ML estimates for possibly hypothetical materials

[ML-r²SCAN] HfWGaAs2 (space group Pmmn), neutral Ga vacancy, Ga-rich: E_f = 1.20 eV
[ML-HSE06 with spin–orbit coupling] AlSb0.8125As0.1875/Al0.875Ga0.125As0.8125Sb0.1875 interface, coherently strained to (001)-oriented GaAs (remark: this method failed a lab check): conduction band offset ΔEc (positive if lower in AlAs0.1875Sb0.8125) = 0.14 eV
[ML-r²SCAN] Ni2FeMn (space group Fm-3m, no. 225): electrical resistivity at 300 K = 4.8 uOhm cm
[ML-r2SCAN+rVV10] BL Ta2Rh3Se5 (remark: this method failed a lab check): interfacial work of separation = 0.374 J m⁻²
[ML-r²SCAN] film of Nb5Si3 on AlGaSb2 (110): areal energy density of the interface = 1.28 J m⁻²
[ML-r²SCAN] Ge3Sn13 (space group P1, no. 1), Ge–Sn antisite pair, charge: 0: swap energy ΔE_swap for two nearby atoms = -0.14 eV
[ML-r2SCAN with HSE06 band edges] film of LaZn4 on diamond (100) (remark: this method failed a lab check): electron injection barrier = 4.37 eV
[ML-r2SCAN+rVV10] amorphous hafnium-hydrogen (65 at.% Hf and 35 at.% H, mass density 2.084 g cm⁻³) (remark: a learned potential made the glass): Young modulus = 110 GPa